Predictions of a model fitted to DFT for known or invented materials (not calculations)

crystal	space group	method	Debye characteristic temperature [K]
Zr2IrPt3	Cmmm	ML-DFT-r2SCAN	319
LuNi4Cd	F-43m	ML-DFT-r2SCAN	363
orthorhombic Zr2In6Sn3BiPd8	Pmmn, orthorhombic	ML-DFT-r2SCAN	240
CoMo3(PO4)6	P1	ML-r2SCAN+U	468
Ta5Ga10Ni6Rh9	P-1	ML-DFT-r2SCAN	366
hexagonal CaZr4InN2	P-6m2, hexagonal	ML-DFT-r2SCAN	426
orthorhombic NaCa4Ni2C4N2	Immm, orthorhombic	ML-r2SCAN+rVV10	480
monoclinic BSi3C3N	Pm, monoclinic	ML-DFT-r2SCAN	1036
orthorhombic Zr3BiN	Cmcm, orthorhombic	ML-DFT-r2SCAN	320
tetragonal Mg14NiMnO16	P4/mmm, tetragonal	ML-r2SCAN+U	893
tetragonal CaNd2Hf2	P4/nmm, tetragonal	ML-DFT-r2SCAN	188
cubic NbPd4Au	F-43m, cubic	ML-DFT-r2SCAN	330
tetragonal Mn3Pd4Ti	I4/mmm, tetragonal	ML-DFT-r2SCAN	367
hexagonal Ta2FeSi3	P63/mmc, hexagonal	ML-DFT-r2SCAN	520
La2Cu3Zn4Mn	P-4m2	ML-DFT-r2SCAN	224
NpSe2I2	C2/m	ML-r2SCAN+rVV10	126